Machine-learning estimates, not calculations

| Compound | Space group | Case | Theory | Remark | Result |
|---|---|---|---|---|---|
| anatase TiO2 | I41/amd | Cl_O-Li_Ti pair | ML-HSE06 | - | binding energy of the pair in charge state 0 1.43 eV |
| polar orthorhombic HfO2 | - | Lu substituting for Hf as a nearest neighbour of the Be-on-Hf substitution | ML-predicted HSE06 | - | binding energy (attraction positive) for Be_Hf(+1) + Lu_Hf(-1) → Be_Hf–Lu_Hf(0) 1.02 eV |
| bixbyite Sc2O3 | - | one Be atom in an interstitial position directly beside one Zn atom in place of a host Sc atom | ML-estimated HSE06 | shallow levels aren't counted | +2/+1 charge-state transition energy above the VBM 0.38 eV |
| α-quartz SiO2 | - | first-neighbour pair formed by substitutional Re on the Si site and substitutional Ba on the Si site | surrogate HSE06 | - | energy released by the reaction Ba_Si(0) + Re_Si(+2) → Ba_Si–Re_Si(+2) 1.81 eV |
| β-Ga2O3 | - | Te_O substitution next to interstitial Li | ML-HSE06 | shallow levels aren't counted | ε(+5/+3) − E_V 0.61 eV |
| InGaZnO4 | P2/m | Sr on the Zn site paired with Sr at a Zn site, an ordered alloy | ML-predicted HSE06 | - | energy gain upon Sr_Zn(0) + Sr_Zn(0) → Sr_Zn–Sr_Zn(0) 0.02 eV |
| fluorite CaF2 | - | interstitial Cr atom in charge state +2 | ML-HSE06 | - | rate-limiting migration barrier 1.95 eV |
| wurtzite GaN | P63mc | Ca on Ga's site next to Ti on Ga's site | surrogate HSE06 | - | charge-neutral pair binding energy 3.1 eV |